The ML-estimated thermal conductivity characteristic of RbZnCl3 is 0.71 W m⁻¹ K⁻¹.
tetragonal Sn4Zn8Dy16Ba17O57 (I4/m) shows an ML-estimated c lattice parameter of around 4.28 Å.